Properties predicted by machine learning for real and hypothetical materials:

With ML-r2SCAN+U+rVV10, we obtain for RbUVCl6 in P312 a mean electron mass of 13 electron masses.
Calculations on In11Sb3O24 in P1 with ML-DFT (r2SCAN) yield a mean electron mass of 0.23 electron masses.
Calculations on H10C11BrN4 in Ima2 with ML-r2SCAN+rVV10 yield a mean electron mass of 7 electron masses.
With ML-r2SCAN+rVV10, we obtain for Cd2BeTe3 in P31 a mean electron mass of 0.16 electron masses.
With ML-DFT (r2SCAN), we obtain for Rb2KCo(CN)6 in P21/c a mean electron mass of 41 electron masses.
With ML-r2SCAN+rVV10, we obtain for C14H10MnN6O4 in Cc a mean electron mass of 7 electron masses.
Calculations on BaAcCu7Bi7O20 in P21/c with ML-DFT (r2SCAN) yield a mean electron mass of 4 electron masses.
With ML-r2SCAN+rVV10, we obtain for PS5Cl in P1 a mean electron mass of 1.7 electron masses.